Estimated by a model fitted to DFT

BeO (P63mc), Ti migration by the vacancy mechanism, wurtzite, on Be's site, paired with a vacancy of Be, charge -2 / ML-predicted HSE06 / migration barrier 2.28 eV
wurtzite GaN (P63mc), La on Ga's site next to interstitial F / ML-predicted HSE06 / binding energy (positive if they attract) (La_Ga(0) + F_i(0) → La_Ga–F_i(0)) 0.85 eV
bixbyite In2O3 (Ia-3), Be on In's site next to Sr on In's site / ML-estimated HSE06 (remark: shallow levels aren't counted) / transition level above valence band (0/-1) 1.52 eV
hafnium oxide HfO2 (Pca21), Cu on the Hf site neighboring F on the O site / ML-estimated HSE06 / binding energy (positive if they attract) (Cu_Hf(-1) + F_O(+1) → Cu_Hf–F_O(0)) 0.82 eV
NiSi2 (Fm-3m), Sn migration by the vacancy mechanism, fluorite-type, on Ni's site, paired with a vacancy of Ni / ML-r²SCAN / migration barrier 3.64 eV
magnesium oxide MgO, Ge on the Mg site neighboring Na on the Mg site / surrogate HSE06 / binding energy (positive if they attract) (Fermi level at the conduction band's bottom) -0.72 eV
rutile GeO2 (P42/mnm), Fe on the Ge site neighboring Sn on the Ge site / ML-predicted HSE06 / binding energy (positive if they attract) (Fe_Ge(+2) + Sn_Ge(0) → Fe_Ge–Sn_Ge(+2)) 0.09 eV
diamond cubic Si (Fd-3m), interstitial Co next to interstitial Li / ML-estimated HSE06 (remark: shallow levels aren't counted) / transition level above valence band (+2/+1) 0.68 eV